These calculated values have been blurred a little, so none is exact

[approximate HSE06] polar orthorhombic HfO2, N on O's site next to Ta on Hf's site: binding energy (positive if they attract) (N_O(+1) + Ta_Hf(+1) → N_O–Ta_Hf(+2)) = -0.25 eV
[approximate HSE06] α-Al2O3, interstitial Cu paired with substitutional Ca on the Al site at nearest-neighbour distance: energy released by the reaction Ca_Al(-1) + Cu_i(+1) → Ca_Al–Cu_i(0) = 0.71 eV
[approximate HSE06] monoclinic ZrO2, H interstitial with a single Mg atom replacing Zr as its nearest neighbour: binding energy with pair and constituents neutral = 3.72 eV
[approximate HSE06] 4H-SiC, Ti-on-Si substitution with Al on the Si sublattice as its nearest neighbour (remark: a level of Al_Si(0) may be missing): binding energy with pair and constituents neutral = -0.14 eV